ML-r2SCAN with HSE06 band edges gives the SiGe(100)/Ga interface (remark: this method failed a lab check) a barrier height ΦBn of 0.81 eV.
ML-r²SCAN predicts that Al3K4Li2O9Sn (P1) has a bulk elastic modulus of 61 GPa.
ML-r²SCAN predicts that Ir3La2PtZn4 (P-4m2) has an estimated E_gap of 0.00 eV.
ML-r2SCAN+rVV10 gives a-HfSiWOx (Hf:Si:W = 56:36:8) (remark: a learned potential made the glass) a modulus of elasticity in tension of 91 GPa.
ML-r2SCAN+rVV10 with HSE06 band edges gives the MoSi2(110)/ML PdS2 contact (remark: this method failed a lab check) a barrier height ΦBn of 0.67 eV.
ML-r2SCAN with HSE06 band edges predicts that the Ge(110)/LaRu2 interface (remark: this method failed a lab check) has a barrier height ΦBn of 0.63 eV.
ML-r2SCAN with HSE06 band edges predicts that Ca on Sc's site in Na4ZrSc3AgSe9 (P21/m) (remark: further charges may be stable) has a (+/0) CTL above the VBM of 0.01 eV.
ML-RPBE gives the (110) surface of RbRh3O6 (P-4) an Ead of O using RPBE of 1.86 eV.